Rough figures, taken from calculations and perturbed at random

Calculations on the Ta_Hf–Lu_Hf pair in monoclinic hafnium oxide (P21/c, monoclinic) with approximate HSE06 hybrid DFT yield a charge-state transition level (+/0) referenced to the VBM of 0.4 eV.
Calculations on Ge on Si's site next to a vacancy of Si in diamond cubic Si (Fd-3m) with approximate HSE06 hybrid DFT yield a charge-state transition level (0/-) referenced to the VBM of 0.56 eV.